Formula  Symmetry  Functional  Remark  Result
Ga0.6875In0.3125As/Si interface, (001) orientation, at the in-plane lattice constant of Si0.5Ge0.5  -  ML-HSE06 with spin–orbit coupling  this method failed a lab check  hole barrier from the first layer into the second 0.4 eV
amorphous Sb60Y23Al17 oxynitride with 27% N  -  ML-r²SCAN  a learned potential made the glass  formation energy -1.9 eV/atom
aluminium arsenate  I-4, tetragonal  ML-r²SCAN  -  static dielectric constant 4.0
NaAg7Ta8O24  R3  ML-r²SCAN  -  shear modulus 64 GPa